Machine-learning estimates, not calculations

Within ML-estimated HSE06, N on O's site next to Sc on Hf's site in monoclinic HfO2 (remark: shallow levels aren't counted) is found to have a +3/+2 level, VBM-referenced of 1.5 eV.

Within ML-predicted HSE06, the Li-on-Si substitution and the F interstitial on neighbouring sites in α-quartz SiO2 (remark: shallow levels aren't counted) is found to have a 0/-1 level relative to the VBM of 2.59 eV.

Within surrogate r2SCAN, Fe(i)(0) in cuprite Cu2O is found to have a migration barrier of 0.51 eV.

Within surrogate HSE06, B substituting for Hf adjacent to N at a site normally held by O in HfZrO4 (Pc) (an ordered alloy) (remark: shallow levels aren't counted) is found to have a +4/+3 charge-state transition energy above the VBM of 1.46 eV.